Surrogate-model predictions

According to ML-estimated r2SCAN+rVV10, cubic MgPd(111) on monoclinic CuAl(001) has an interface separation energy of 3.1 J/m^2.
At the ML-estimated r2SCAN+rVV10 level, orthorhombic Sn₂S₃(001) on hexagonal BN(0001) shows an interface separation energy of 0.2 J/m^2.
At the ML-estimated r2SCAN+rVV10 level, C2/m Nb6C5(110) on F-43m BP(110) (remark: this method failed a lab check: work of separation) shows an interface separation energy of 2.9 J/m^2.
At the ML-estimated r2SCAN+rVV10 level, TaN(101̄1) (P6̄m2) on rhombohedral Y₂C(0001) shows an interface separation energy of 2.6 J/m^2.
According to ML-estimated r2SCAN+rVV10, Pt₃Sn(111) on HfO₂(110) (polar orthorhombic hafnia structure) (remark: this method failed a lab check: a work of adhesion's change between two substrates) has a work of interfacial separation per unit area of 1.5 J/m^2.
At the ML-estimated r2SCAN+rVV10 level, Pnma Ni2Si(001) on Pn-3m Cu2O(111) (remark: this method failed a lab check: work of separation) shows an interface separation energy of 2.3 J/m^2.
According to ML-estimated r2SCAN+rVV10, rhombohedral Pt₃Te₄(0001) on orthorhombic SrGd₂O₄(100) (remark: this method failed a lab check: work of separation) has an interface separation energy of 0.4 J/m^2.
According to ML-estimated r2SCAN+rVV10, rhombohedral RbTbSe₂(101̄1) on cubic Rb₂Se(110) has an interface separation energy of 0.4 J/m^2.
According to ML-estimated r2SCAN+rVV10, cubic ZrW₂(111) on cubic YPt₂(111) has an interface separation energy of 5.2 J/m^2.
At the ML-estimated r2SCAN+rVV10 level, P63/mmc Be(10-11) on P63/mmc Ti3AlC2(0001) shows an interface separation energy of 4.2 J/m^2.
At the ML-estimated r2SCAN+rVV10 level, cubic Ag(100) on tetragonal NbP(001) shows an interface separation energy of 2.7 J/m^2.
At the ML-estimated r2SCAN+rVV10 level, GaSe(0001) (P6̄m2) on rhombohedral Bi₂Se₃(0001) shows an interface separation energy of 0.2 J/m^2.
At the ML-estimated r2SCAN+rVV10 level, hexagonal Ti₂InN(0001) on tetragonal Pt₃Ge(211) shows an interface separation energy of 5.2 J/m^2.
At the ML-estimated r2SCAN+rVV10 level, I-42d CuGaS2(101) on R-3 CaPtF6(01-12) shows an interface separation energy of 0.6 J/m^2.
At the ML-estimated r2SCAN+rVV10 level, tetragonal CaCrO₄(100) on rhombohedral CaCN₂(112̄0) shows an interface separation energy of 0.6 J/m^2.
At the ML-estimated r2SCAN+rVV10 level, rhombohedral Sb(0001) on tetragonal Ta₂Ni(110) shows an interface separation energy of 3 J/m^2.